Surrogate-model predictions

monoclinic HfO2, P on O's site next to Re on Hf's site
functional: ML-HSE06
pair binding energy at total charge -3: 0.52 eV